# Properties predicted by machine learning for real and hypothetical materials (not calculations)

Task: estimate the ML-r2SCAN result for NbAs3O8 (space group Pc).
Answer: effective mass (holes) 3.01 mₑ